Learned estimates of DFT results for real and hypothetical materials:

Q: What does ML-r²SCAN+rVV10 give for Ba₇LaSi₇BSe₂₄ (#139)?
A: The r2SCAN-BTE orientationally averaged lattice thermal conductivity at 300 K in the isotopically pure limit is 0.55 W/m-K.

Q: What does ML-DFT (r2SCAN) give for Cd₂BeSe₃ (#44)?
A: The r2SCAN-BTE orientationally averaged lattice thermal conductivity at 300 K in the isotopically pure limit is 5.8 W/m-K.

Task: estimate the ML-DFT (r2SCAN) result for BaSr2SnF2 (P-3) (temperature: 300).
Answer: r2SCAN-BTE orientationally averaged lattice thermal conductivity at 300 K in the isotopically pure limit 1.42 W/m-K

Q: What does ML-DFT (r2SCAN) give for La4Bi2O9 (P1) (at 300 K)?
A: The lattice thermal conductivity without isotope scattering is 1.38 W/m-K.

Task: estimate the ML-r²SCAN+U result for ZnScMnO₆ (#5) (T = 300 K).
Answer: lattice thermal conductivity without isotope scattering 3.5 W/m-K

Task: estimate the ML-r²SCAN+rVV10 result for Ba₃SiTeSe₄ (#140).
Answer: r2SCAN-BTE orientationally averaged lattice thermal conductivity at 300 K in the isotopically pure limit 0.69 W/m-K

Task: estimate the ML-DFT (r2SCAN) result for La2Sb3O9H3 (Pnma) (at 300 K).
Answer: lattice thermal conductivity without isotope scattering 1.49 W/m-K

Task: estimate the ML-DFT (r2SCAN) result for BaCaAgP (P21) (temperature: 300).
Answer: r2SCAN-BTE orientationally averaged lattice thermal conductivity at 300 K in the isotopically pure limit 1.05 W/m-K

Q: What does ML-DFT (r2SCAN) give for Sr₆SnO₈ (#225)?
A: The r2SCAN-BTE orientationally averaged lattice thermal conductivity at 300 K in the isotopically pure limit is 5.2 W/m-K.

Task: estimate the ML-DFT (r2SCAN) result for Ca₂LaTaO₆ (#148) (T = 300 K).
Answer: lattice thermal conductivity without isotope scattering 2.25 W/m-K

Task: estimate the ML-DFT (r2SCAN) result for BaHg2As2 (I41/amd) (at 300 K).
Answer: lattice thermal conductivity without isotope scattering 1.27 W/m-K

Q: What does ML-DFT (r2SCAN) give for CdHF (#129) (T = 300 K)?
A: The lattice thermal conductivity without isotope scattering is 3.3 W/m-K.

Task: estimate the ML-DFT (r2SCAN) result for Na₂SrBi₂Nb₄O₁₅ (#36).
Answer: r2SCAN-BTE orientationally averaged lattice thermal conductivity at 300 K in the isotopically pure limit 1.41 W/m-K

Task: estimate the ML-r²SCAN+rVV10 result for Si2SeS3 (Cm) (at 300 K).
Answer: lattice thermal conductivity without isotope scattering 5.3 W/m-K

Task: estimate the ML-DFT (r2SCAN) result for CdAl₂SiN₄ (#31).
Answer: r2SCAN-BTE orientationally averaged lattice thermal conductivity at 300 K in the isotopically pure limit 46 W/m-K

Q: What does ML-DFT (r2SCAN) give for Y₂Zr₁₁Cd₆O₃₁ (#15) (T = 300 K)?
A: The lattice thermal conductivity without isotope scattering is 3.5 W/m-K.

Q: What does ML-r²SCAN+rVV10 give for BaAu2SiS4 (P422) (temperature: 300)?
A: The r2SCAN-BTE orientationally averaged lattice thermal conductivity at 300 K in the isotopically pure limit is 1.27 W/m-K.

Q: What does ML-DFT (r2SCAN) give for Na3Al(BO3)2 (P-1) (at 300 K)?
A: The lattice thermal conductivity without isotope scattering is 1.64 W/m-K.

Q: What does ML-DFT (r2SCAN) give for Mg₆AsPN₂ (#31)?
A: The r2SCAN-BTE orientationally averaged lattice thermal conductivity at 300 K in the isotopically pure limit is 3.8 W/m-K.

Task: estimate the ML-DFT (r2SCAN) result for Ba₂AuI₃ (#11) (T = 300 K).
Answer: lattice thermal conductivity without isotope scattering 0.53 W/m-K

Q: What does ML-r²SCAN+rVV10 give for NaNp5S8 (I-4) (at 300 K)?
A: The lattice thermal conductivity without isotope scattering is 1.56 W/m-K.

Task: estimate the ML-DFT (r2SCAN) result for ordered Ga₀.₅In₀.₅BO₃ (#148) (T = 300 K).
Answer: lattice thermal conductivity without isotope scattering 14.9 W/m-K

Task: estimate the ML-r²SCAN+rVV10 result for Ca₄Sb₂S (#122) (T = 300 K).
Answer: lattice thermal conductivity without isotope scattering 1.59 W/m-K

Q: What does ML-DFT (r2SCAN) give for ordered SrTe₀.₂₅S₀.₇₅ (#221)?
A: The r2SCAN-BTE orientationally averaged lattice thermal conductivity at 300 K in the isotopically pure limit is 5.4 W/m-K.